Learned estimates of DFT results for materials that may not exist (not simulated directly).

Formula & Symmetry & Case & Method & Remark & Result \\
\hline
Ca$_4$Sb$_2$O & I4/mmm & La atom occupying a Ca lattice site, at the allowed chemical potentials that minimize its formation energy & ML-r²SCAN+rVV10 with HSE06 band edges & further charges may be stable & defect formation energy at mid-gap -0.3 eV \\
GaS & P$\bar{6}$m2 & P atom occupying a S lattice site, at the allowed chemical potentials that minimize its formation energy & ML-r²SCAN+rVV10 with HSE06 band edges & further charges may be stable & defect formation energy at mid-gap 0.8 eV \\
AgMg2AlSe4 & I-42m & F on Se's site, in the growth that favours it most & ML-r²SCAN+rVV10 with HSE06 band edges & further charges may be stable & defect formation energy at mid-gap 2.0 eV \\
Zn$_3$(AsO$_4$)$_2$ & P2$_1$/c & Na atom occupying a Zn lattice site, at the allowed chemical potentials that minimize its formation energy & ML-r²SCAN with HSE06 band edges & further charges may be stable & defect formation energy at mid-gap 1.1 eV \\
Sb$_2$Te$_3$ & R$\bar{3}$m & As atom occupying a Te lattice site, at the allowed chemical potentials that minimize its formation energy & ML-r²SCAN+rVV10 with HSE06 band edges & further charges may be stable & defect formation energy at mid-gap 0.1 eV \\
Al$_2$SiTe & I$\bar{4}$2d & Co atom occupying an Al lattice site & an ML model of the study of a defect (r²SCAN, against HSE06's band edges) & further charges may be stable & defect formation enthalpy at mid-gap E$_F$ under the growth conditions most favourable to the defect 3.3 eV \\
Ag$_2$B$_2$TeS$_3$ & C2 & S on the B site, at the allowed chemical potentials that minimize its formation energy & ML-r²SCAN with HSE06 band edges & further charges may be stable & defect formation energy at mid-gap 3.1 eV \\
Mg$_3$BN$_3$ & P4/mmm & Si atom occupying a B lattice site & an ML model of the study of a defect (r²SCAN, against HSE06's band edges) & further charges may be stable & defect formation enthalpy at mid-gap E$_F$ under the growth conditions most favourable to the defect 3.0 eV \\